Learned estimates of DFT results for known or invented materials (not simulated directly).

When monolayer ZrS3 on Sn(101) is calculated with ML-r2SCAN+rVV10, the work of adhesion W_adh for rigid separation is 0.34 J/m2.